{"formula": "CaMn2I6", "sg": "P-31m", "xc": "ML-r²SCAN+U+rVV10", "enthalpy of formation [eV atom⁻¹]": -1.19}